These calculated values have been blurred a little, so none is exact

## Hf0.5Zr0.5O2 in hafnia's polar orthorhombic form, with Hf and Zr in alternate (001) planes, Al in place of one Zr atom paired with a Ta atom occupying a Hf site
approximate HSE06 results
E(-1/-2) − E_VBM: 5.43 eV

## α-quartz SiO2 [P3221], boron replacing a silicon atom next to a vacant oxygen site
approximate HSE06 results
energy of the 0/-1 transition above the valence band top: 4.9 eV